Estimates, from a fitted model

Columns: ML-estimated static dielectric constant; ML-estimated highest Γ-point phonon frequency [cm⁻¹]
Sr5CeTi2NbO13: 79 811
KAl(TeO₄)₂: 9 897
O₅Br₄: 5.2 745
PrInSe3 (Pnma): 21 214
Ba₃Ta₂ZnSe₉: 26 270
HfAs0.1995N1.1305 (Fm-3m): 35 687
VCuH₅SO₉: 7.2 2962
Ca₃Si₆O₁₂N₂: 9 1133
TbSiVO6: 12 1049
MnIn2O5: 16 699
CsCdP: 14 245
MgBe₂Si₂S₇ (#113): 7.8 641
P₂Ru₂O₉: 10 1096
CsLaNb₂Si₂O₁₁: 28 1125
Ca₃CoTiO₆: 18 709
BBa₂NbO₆ (#87): 25 1267